These calculated values have been blurred a little, so none is exact

Migration of the Ti interstitial in hafnium dioxide (P21/c) (monoclinic, +4 charge state) was studied in approximate r2SCAN, where its migration barrier Em in the [1 0 1] direction equals 2.72 eV.